Estimated by a model fitted to DFT

Within surrogate r²SCAN+rVV10, the Ca(100) (Fm-3m)/IrSi(101) (Pnma) interface is found to have an ideal work of separation of 2.46 J/m².

Within surrogate r²SCAN+rVV10, the Co<sub>2</sub>FeAl(111) (Fm-3m)/CaCd<sub>2</sub>As<sub>2</sub>(0001) (P-3m1) interface (remark: this method failed a lab check: work of separation) is found to have an ideal work of separation of 1.73 J/m².

the Co<sub>2</sub>MnSi(110) (Fm-3m)/ScB<sub>2</sub>(10-11) (P6/mmm) interface was studied in surrogate r²SCAN+rVV10, where its ideal work of separation equals 3.39 J/m².

Within surrogate r²SCAN+rVV10, the Lu(10-10) (P6<sub>3</sub>/mmc)/NbIr<sub>3</sub>(100) (Pm-3m) interface is found to have an ideal work of separation of 5.38 J/m².

the Ba<sub>2</sub>Nb<sub>5</sub>O<sub>9</sub>(001) (P4/mmm)/TiAl<sub>3</sub>(001) (I4/mmm) interface was studied in surrogate r²SCAN+rVV10, where its ideal work of separation equals 2.06 J/m².

Within surrogate r²SCAN+rVV10, Fm-3m Co(111) on P63/mmc Ti2GaN(0001) is found to have an ideal work of separation of 5.28 J/m².

the Co<sub>2</sub>B(110) (I4/mcm)/PtSi(011) (Pnma) interface was studied in surrogate r²SCAN+rVV10, where its ideal work of separation equals 4.28 J/m².

the CrB<sub>4</sub>(101) (Pnnm)/NaCl(100) (Fm-3m) interface was studied in surrogate r²SCAN+rVV10 (remark: this method failed a lab check: work of separation), where its ideal work of separation equals 0.51 J/m².

Within surrogate r²SCAN+rVV10, the MoSi<sub>2</sub>(001) (I4/mmm)/BaNb<sub>7</sub>O<sub>9</sub>(001) (P4/mmm) interface is found to have an ideal work of separation of 1.37 J/m².

Within surrogate r²SCAN+rVV10, Li(110) on ZrC(110) (rock salt structure) (remark: this method has passed no lab check, and failed one on pairs that react) is found to have an ideal work of separation of 2.35 J/m².

Within surrogate r²SCAN+rVV10, the NbSe<sub>2</sub>(0001) (P6<sub>3</sub>/mmc)/V<sub>8</sub>N(110) (P4<sub>2</sub>/mnm) interface is found to have an ideal work of separation of 2.72 J/m².

the NaHoS<sub>2</sub>(10-14) (R-3m)/KF(100) (Fm-3m) interface was studied in surrogate r²SCAN+rVV10, where its ideal work of separation equals 0.44 J/m².